Estimated by a model fitted to DFT

ZnO, +2 state of the Ru interstitial, wurtzite; surrogate r2SCAN; migration barrier: 1.33 eV
GaP (F-43m), 0 state of W substituting Ga and migrating via a Ga vacancy, zinc-blende; surrogate r2SCAN; kinetic barrier to long-range diffusion: 2.4 eV
diamond, Sb interstitial in the +1 charge state; estimated r2SCAN; migration barrier: 5.92 eV
SiC (F-43m), vacancy-mediated N_C (V_C partner) [0], 3C; ML-predicted r2SCAN; migration barrier: 3.84 eV
CaF2 (Fm-3m), Sn migration by the interstitial mechanism, fluorite-type, charge +4; surrogate HSE06; rate-limiting migration barrier: 2.79 eV
Al2O3 (R-3c), ruthenium migration by the interstitial mechanism, corundum, charge 0; ML-predicted r2SCAN; kinetic barrier to long-range diffusion: 2.14 eV
TiO2 (P42/mnm), Sn migration by the interstitial mechanism, rutile, charge 0; ML-r2SCAN; migration barrier: 1.15 eV
monoclinic ZrO2, B_Zr–V_Zr complex carrying total charge -5; ML-r2SCAN; activation energy for migration: 2.23 eV
Ga2O3, Bi(i)(+1), β-phase; ML-predicted r2SCAN; rate-limiting migration barrier: 0.79 eV
GaN (P63mc), interstitial Zr diffusion, wurtzite, charge +4; estimated r2SCAN; migration energy: 1.68 eV
ZnS (F-43m), mobile interstitial W [0], zinc-blende; estimated r2SCAN; migration barrier: 1.19 eV
zinc-blende BAs, O(i) in charge state -2; ML-estimated HSE06; rate-limiting migration barrier: 1.83 eV
Hf0.5Zr0.5O2 in hafnia's polar orthorhombic form, with Hf and Zr in alternate (001) planes, Cr interstitial in charge state +3; estimated HSE06; hopping barrier for long-range diffusion: 2.76 eV
WS2 (P63/mmc), As(i)^-1, bulk 2H; surrogate r2SCAN; energy barrier for diffusion (excluding formation): 0.9 eV
GeO2 (P3121), migration of interstitial C, α-quartz, charge +2; ML-predicted r2SCAN; kinetic barrier to long-range diffusion: 1.32 eV
fcc Au, Au-site Na with an adjacent Au vacancy; estimated r2SCAN; rate-limiting migration barrier: 0.93 eV